These notes report only estimates from a machine-learned model of what the named methods would give, not calculations or measurements. Some random noise has been added.

According to ML-predicted r2SCAN, the interfacial segregation energy (energy at the preferred interface site, taking the semiconductor interior as zero) for interstitial F at an interface site in the SrSi (relaxed from COD 1538529)/SiGe(110) stack (remark: an idealized interface) equals -1.85 eV.
Density functional theory with ML-predicted HSE06 puts the interstitial trapping energy (energy before capture minus energy after, neutral charge states throughout) for Ag at an interstitial site trapped by the In3V complex in germanium at 1.89 eV.
In ML-predicted HSE06, the neutral binding energy (referenced to the two isolated neutral defects, positive if pairing is favoured) associated with a complex of an extra B atom between lattice sites and Ru at an interstitial site at nearest-neighbour separation in Ge (Fd-3m) is 1.7 eV.
Here the pairing energy (isolated neutral defects minus neutral pair, positive if bound) for S on the N sublattice in the first coordination shell of one Ta atom in an interstitial position in BN (P63/mmc) is given by ML-predicted HSE06 as about 1.4 eV.
Evaluating the binding energy (neutral pair relative to its separate neutral parts, positive if bound) for Mg occupying one Y site in the first coordination shell of a single Au interstitial in Y2O3 (Ia-3) with ML-predicted HSE06 gives about 2.1 eV.
For an overlayer of Pb(111) on B-ended TaB2(0001) (aluminium diboride structure) with 12.1 O atoms per square nanometre at the buried interface (remark: this method has passed no lab check, and failed one on pairs that react), the relaxed adhesion energy (work per area to split the interface, minimized over which surface keeps the impurity) expected from ML-predicted r2SCAN+rVV10 is 1.21 J/m².
The entry for substitutional Cr on the Si site in the first coordination shell of P at a site normally held by Ge in SiGe records the ML-predicted HSE06 neutral-state binding energy as 1.7 eV.
When the Al interstitial and one Ni atom in place of a host Si atom in adjacent positions in the Si lattice is treated with ML-predicted HSE06, the binding energy (energy released when two neutral defects form a neutral pair) is 2.69 eV.
Using ML-predicted HSE06, we find that the cluster binding energy (isolated neutral vacancy and dopants minus the neutral cluster) for the dopant-decorated vacancy SnBi3V in Si (Fd-3m) is 5.6 eV.
Density functional theory with ML-predicted HSE06 puts the binding energy (energy released when two neutral defects form a neutral pair) for interstitial Cr in the first coordination shell of Ba on the Ga sublattice in GaAs (F-43m) at 2.0 eV.
In the case of Fe at an interstitial site and the S_C substitutional defect side by side in SiC (P63mc), the neutral binding energy (referenced to the two isolated neutral defects, positive if pairing is favoured) from ML-predicted HSE06 is 1.2 eV.
For a system consisting of Ta at a site normally held by Al and an empty O lattice site side by side in θ-Al2O3, the ML-predicted HSE06 pair binding energy (energy of the isolated neutral defects minus that of the neutral pair) is about 0.7 eV.
When the Mo interstitial at the Sn (white tin)/Ge(111) interface (remark: an idealized interface) is treated with ML-predicted r2SCAN, the segregation energy (best interface site versus semiconductor bulk, negative values favour pile-up) is -1.65 eV.
Question: For substitutional Sc on the Ge site paired with the Li_i defect at nearest-neighbour distance in SiGe, ordered as zinc blende (the real alloy is random), what is the complex binding energy (sum of the two neutral formation energies minus that of the neutral pair) in ML-predicted HSE06? Answer: 1.6 eV.
The ML-predicted r2SCAN number for the best-site segregation energy of an interface between amorphous Al0.8Y0.2O1.5 and Ge(001) containing an interstitial Ag atom (remark: an idealized interface; a learned potential made the glass) is -1.1 eV.
